Surrogate-model predictions

hexagonal La2O3 [P-3m1], N on O's site next to N on O's site
functional: surrogate HSE06
remark: shallow levels aren't counted
transition level ε(3+/4+) measured from the VBM: 1.97 eV

monoclinic ZrO2 [P21/c], interstitial ruthenium diffusion, q = +3
functional: ML-HSE06
migration barrier: 3.18 eV

cubic diamond (C), fluorine at an interstitial site next to substitutional nitrogen
functional: estimated HSE06
binding energy Eb (Fermi level in the middle of the gap, positive means attraction): 2.24 eV

Al2O3 [R-3c], N migration by the interstitial mechanism, corundum, charge +1
functional: surrogate r²SCAN
migration barrier: 2.65 eV

wurtzite AlN [P63mc], sulfur-on-nitrogen substitution next to antisite nitrogen on the aluminum sublattice
functional: estimated HSE06
remark: shallow levels aren't counted
transition level ε(+/2+) measured from the VBM: 1.31 eV

wurtzite GaN [P63mc], Al on Ga's site next to interstitial Cu
functional: estimated HSE06
remark: shallow levels aren't counted
transition level ε(+/2+) measured from the VBM: 0.58 eV

InGaZnO4 [P2/m], yttrium-on-gallium substitution next to a hafnium-on-gallium substitution, ordered mixed crystal
functional: ML-predicted HSE06
binding energy Eb (Hf_Ga^• + Y_Ga^× → (Hf_Ga–Y_Ga)^•, positive means attraction): 0.16 eV

diamond cubic Si, substitutional tellurium next to substitutional oxygen
functional: ML-HSE06
remark: shallow levels aren't counted
transition level ε(0/+) measured from the VBM: 0.83 eV

beta-Si3N4, tin-on-silicon substitution next to a potassium-on-silicon substitution
functional: ML-predicted HSE06
remark: shallow levels aren't counted
transition level ε(3−/2−) measured from the VBM: 2.85 eV

cubic Sc2O3 [Ia-3], carbon at an interstitial site next to a fluorine-on-oxygen substitution
functional: surrogate HSE06
remark: shallow levels aren't counted
transition level ε(2+/3+) measured from the VBM: 2.59 eV

wurtzite ZnO [P63mc], cobalt at an interstitial site next to a lanthanum-on-zinc substitution
functional: estimated HSE06
binding energy Eb (La_Zn^• + Co_i^•• → (La_Zn–Co_i)^•••, positive means attraction): -1.01 eV

rhombohedral perovskite LaAlO3, sodium at an interstitial site next to a calcium-on-lanthanum substitution
functional: estimated HSE06
remark: shallow levels aren't counted
transition level ε(0/+) measured from the VBM: 0.15 eV

α-quartz GeO2 [P3121], molybdenum-on-germanium substitution next to a carbon-on-oxygen substitution
functional: ML-HSE06
binding energy Eb (Fermi level in the middle of the gap, positive means attraction): 1.83 eV

rutile SnO2, zinc-on-tin substitution next to a carbon-on-oxygen substitution
functional: surrogate HSE06
binding energy Eb (neutral pair from neutral constituents, positive means attraction): 6.06 eV

monoclinic HfO2 [P21/c], cadmium-on-hafnium substitution next to an aluminum-on-hafnium substitution
functional: ML-HSE06
remark: shallow levels aren't counted
transition level ε(3−/−) measured from the VBM: 1.78 eV

4H-SiC, oxygen at an interstitial site next to chlorine at an interstitial site
functional: ML-predicted HSE06
binding energy Eb (neutral pair from neutral constituents, positive means attraction): 1.21 eV